Machine-learning estimates for materials that may not exist

ML-r²SCAN+rVV10 with HSE06 band edges predicts that a film of Ta2B (101) on AgInSe2 (110), fit 2 (remark: this method failed a lab check) has an n-type SBH of -0.19 eV.
ML-hybrid DFT (HSE06) predicts that PdCu5Ga2Zr4Sr4O20 (R3m) has a predicted bandgap of 1.64 eV.
ML-DFT (r2SCAN) predicts that Li2RbBN2 (I4/mmm) has a m_e* of 0.52 m_e.
ML-r²SCAN+rVV10 predicts that the HfGeO4 (001)/Ta4N5 (001) interface (remark: this method failed a lab check) has a separation work of 2.26 J/m².